# Surrogate-model predictions for known or invented materials

Within ML-rev-vdW-DF2, Pd2RhS4 (space group R-3m) is found to have a formation energy from the elements of -0.4 eV/atom.